Estimated by a model fitted to DFT

compound	method	remark	work of separation [J/m²]
lanthanum gallate (110) [Pnma] with a gold(III) oxide (110) [Fdd2] overlayer	surrogate r²SCAN+rVV10	-	1.93
Pnma SrRuO3(010) on R-3m LiCoO2(10-14)	surrogate r²SCAN+rVV10	this method failed a lab check: work of separation	2.78
cadmium sulfide (112̄0) [P6₃mc] with a niobium pentoxide (111) [C2/c] overlayer	surrogate r²SCAN+rVV10	-	0.48
I4/mmm WSi2(110) on P63/mmc Ti2GaN(0001)	surrogate r²SCAN+rVV10	-	5.17
PdCoO₂(0001) [R3̄m] with a niobium nitride (101̄2) [P6̄m2] overlayer	surrogate r²SCAN+rVV10	-	4.77
P-31m Ta2N(0001) on Pm-3m HoTl(100)	surrogate r²SCAN+rVV10	-	3.89
Fm-3m ThSe(100) on Fm-3m Al(100)	surrogate r²SCAN+rVV10	-	1.43
I4/mmm MoSi2(001) on Pnma ZrPtGe(001)	surrogate r²SCAN+rVV10	-	3.34
sodium magnesium fluoride (101) [Pnma] with a potassium(100) [Im3̄m] overlayer	surrogate r²SCAN+rVV10	this method failed a lab check: work of separation	0.27
Pm-3m ScAl3(111) on Pm-3m TmAu(111)	surrogate r²SCAN+rVV10	-	2.34
Pm-3m YPd3(100) on F-43m LiAlSi(110)	surrogate r²SCAN+rVV10	this method failed a lab check: work of separation	3.29
cadmium(0001) in contact with ruthenium dioxide (101)	surrogate r²SCAN+rVV10	this method has passed no lab check, and failed one on pairs that react	1.14
potassium(100) [Im3̄m] with a sodium(110) [Im3̄m] overlayer	surrogate r²SCAN+rVV10	-	0.27
P4/nmm BaHI(001) on I-42d AgAlTe2(101)	surrogate r²SCAN+rVV10	-	0.17
KPrTe₂(101̄4) [R3̄m] with a magnesium(101̄0) [P6₃/mmc] overlayer	surrogate r²SCAN+rVV10	this method failed a lab check: work of separation	0.53
LiPb(011̄2) [R3̄m] with a SrHg(111) [Pm3̄m] overlayer	surrogate r²SCAN+rVV10	-	1.08
calcium(001) in contact with Mo-ended trimolybdenum silicide (001)	surrogate r²SCAN+rVV10	this method has passed no lab check, and failed one on pairs that react	2.08
nickel(111) in contact with dimolybdenum boride (101)	surrogate r²SCAN+rVV10	this method has passed no lab check, and failed one on pairs that react	4.55
cesium bromide (110) [Pm3̄m] with an yttrium dititanate (110) [Fd3̄m] overlayer	surrogate r²SCAN+rVV10	-	0.45
magnesium orthosilicate (100) [Pnma] with a tantalum nitride (100) [Fm3̄m] overlayer	surrogate r²SCAN+rVV10	this method failed a lab check: work of separation	1.4